Surrogate-model predictions

Compound	Space group	Case	Method	Remark	+1/-1 level relative to the VBM [eV]
monoclinic HfO2	P21/c	Ca_Hf-Na_i pair	ML-HSE06	shallow levels aren't counted	0.96